Surrogate-model predictions

compound, system, functional, remark, ε(-2/-3) − E_V [eV]
m-HfO2, "extra, interstitial F atom beside Mn at a Hf site", ML-estimated HSE06, shallow levels aren't counted, 3.23